Surrogate-model predictions

Fm-3m LaS(100) on I4/mcm CoSn2(101) by ML-predicted r²SCAN+rVV10 => separation work 1.38 J m-2
beryllium sulfide (100) (F-43m)/potassium hexachloroplatinate (100) (Fm-3m) interface by ML-predicted r²SCAN+rVV10 => separation work 0.54 J m-2
P4/mmm TiAl(001) on P63/mmc MgMoN2(10-12) by ML-predicted r²SCAN+rVV10 (remark: this method failed a lab check: work of separation) => separation work 5.33 J m-2
palladium(111)/orthorhombic perovskite-type lanthanum gallate (010) stack by ML-predicted r²SCAN+rVV10 (remark: this method failed a lab check: a work of adhesion's change between two substrates) => ideal work of separation (W_sep) 1.95 J m-2
R-3c Ni3C(01-12) on Fd-3m LiGa(111) by ML-predicted r²SCAN+rVV10 => separation work 2.89 J m-2
P42/mnm TiO2(100) on P2/c GdTaO4(010) by ML-predicted r²SCAN+rVV10 => separation work 1.16 J m-2
copper(110) (Fm-3m)/manganese(II) fluoride (110) (P42/mnm) interface by ML-predicted r²SCAN+rVV10 (remark: this method failed a lab check: work of separation) => separation work 0.79 J m-2
hafnium nitride (100) (Fm-3m)/RbNdS2(10-14) (R-3m) interface by ML-predicted r²SCAN+rVV10 (remark: this method failed a lab check: work of separation) => separation work 0.78 J m-2
bismuth iridate (111) (Fd-3m)/FeAl6(001) (Cmcm) interface by ML-predicted r²SCAN+rVV10 => separation work 3.33 J m-2
Pm-3m TiIr3(110) on P42/mnm IrO2(101) by ML-predicted r²SCAN+rVV10 => separation work 3.98 J m-2
LuRh2(100) (Fd-3m)/SrSn2As2(0001) (R-3m) interface by ML-predicted r²SCAN+rVV10 => separation work 2.32 J m-2
C2/c Ta6S(10-1) on Fm-3m SrO(100) by ML-predicted r²SCAN+rVV10 (remark: this method failed a lab check: work of separation) => separation work 1.71 J m-2
titanium digermanide (111) (Fddd)/hafnium disulfide (0001) (P-3m1) interface by ML-predicted r²SCAN+rVV10 (remark: this method failed a lab check: work of separation) => separation work 0.38 J m-2
chromium aluminum carbide (0001) (P63/mmc)/Sr4As2O(001) (I4/mmm) interface by ML-predicted r²SCAN+rVV10 (remark: this method failed a lab check: work of separation) => separation work 1.5 J m-2
aluminum phosphide (111)A (F-43m)/thulium oxysulfide (0001) (P-3m1) interface by ML-predicted r²SCAN+rVV10 => separation work 1.96 J m-2
hafnium disilicide (010) (Cmcm)/iron diselenide (001) (Pnnm) interface by ML-predicted r²SCAN+rVV10 (remark: this method failed a lab check: work of separation) => separation work 2.79 J m-2